Estimated by a model fitted to DFT

{"compound": "P63/mmc Nb2GaC(0001) on Pm-3n Nb3Sn(110)", "method": "ML-predicted r2SCAN+rVV10", "ideal work of separation (W_sep) [J/m2]": 4.6}
{"compound": "PrOBr(001) with a HfGe2(010) overlayer", "method": "ML-predicted r2SCAN+rVV10", "remark": "this method failed a lab check: work of separation", "ideal work of separation (W_sep) [J/m2]": 0.4}
{"compound": "Al(100) with a Rh2P(111) overlayer", "method": "ML-predicted r2SCAN+rVV10", "ideal work of separation (W_sep) [J/m2]": 3.1}
{"compound": "Y2BiO2(001) with a HfW2(111) overlayer", "method": "ML-predicted r2SCAN+rVV10", "ideal work of separation (W_sep) [J/m2]": 3.2}